Predictions of a model fitted to DFT for real and hypothetical materials (not simulated directly).

We ran ML-r2SCAN on chalcopyrite-type FeCuSe2 (at 300 K) and found that its lattice thermal conductivity in 100 nm grains is 3.04 W/(m K).
We ran ML-r2SCAN+rVV10 on MgSrBa2Sb2O [Immm, no. 71] (at 300 K) and found that its lattice thermal conductivity in 100 nm grains is 1.76 W/(m K).
We ran ML-r2SCAN+U on LaRuAsO6 [P-31c] (at 300 K) and found that its lattice thermal conductivity in 100 nm grains is 4.4 W/(m K).
When SeTe [F-43m, no. 216] (at 300 K) is calculated with ML-r2SCAN+rVV10, the lattice thermal conductivity in 100 nm grains is 1.12 W/(m K).
When ordered Cd0.5Mg0.5S [C2, no. 5] (at 300 K) is calculated with ML-r2SCAN, the lattice thermal conductivity in 100 nm grains is 3.08 W/(m K).
When Na2Sc2TiSnO8 [P21/c] (at 300 K) is calculated with ML-r2SCAN, the lattice thermal conductivity in 100 nm grains is 2.86 W/(m K).
We ran ML-r2SCAN on TaCa2N3 [C2/c, no. 15] (at 300 K) and found that its lattice thermal conductivity in 100 nm grains is 3.61 W/(m K).
We ran ML-r2SCAN+U on Ni2GeO3 [Pcca, no. 54] (at 300 K) and found that its lattice thermal conductivity in 100 nm grains is 3.90 W/(m K).
We ran ML-r2SCAN+rVV10 on Cd2Tl4Al2Ge2Se11 [P1, no. 1] (at 300 K) and found that its lattice thermal conductivity in 100 nm grains is 0.330 W/(m K).
We ran ML-r2SCAN on Mg2GeS3 [Cc, no. 9] (at 300 K) and found that its lattice thermal conductivity in 100 nm grains is 2.75 W/(m K).
We ran ML-r2SCAN on Tl2LaO4 [C2/c, no. 15] (at 300 K) and found that its lattice thermal conductivity in 100 nm grains is 1.80 W/(m K).
We ran ML-r2SCAN+rVV10 on SnNi2Se3F2 [Pnma, no. 62] (at 300 K) and found that its lattice thermal conductivity in 100 nm grains is 2.27 W/(m K).
When Ho2CrTe2CSO14 [P-1] (at 300 K) is calculated with ML-r2SCAN+U, the lattice thermal conductivity in 100 nm grains is 1.58 W/(m K).
When La3BO3S3 [P-1, no. 2] (at 300 K) is calculated with ML-r2SCAN, the lattice thermal conductivity in 100 nm grains is 1.85 W/(m K).
When Sr2Ge3S8 [R-3m] (at 300 K) is calculated with ML-r2SCAN+rVV10, the lattice thermal conductivity in 100 nm grains is 1.50 W/(m K).
When K3NaAlIn3O8 [R-3m] (at 300 K) is calculated with ML-r2SCAN, the lattice thermal conductivity in 100 nm grains is 4.5 W/(m K).